## PtTe contact to monolayer α-In2Se3 (octahedral In down)
ML-r2SCAN+rVV10 with HSE06 band edges results
remark: this method failed a lab check
electron barrier: -0.22 eV

## V(110) on Hf-ended SrHfO3(010) (orthorhombic perovskite structure)
ML-r2SCAN+rVV10 with HSE06 band edges results
electron barrier: 1.66 eV

## AgAuSe(001) slab (space group #11)
ML-BEEF-vdW, on RPBE's structures results
adsorption energy of H by BEEF-vdW: 0.84 eV

## AlB6Sc2 (space group #191)
ML-r2SCAN results
bulk modulus: 197 GPa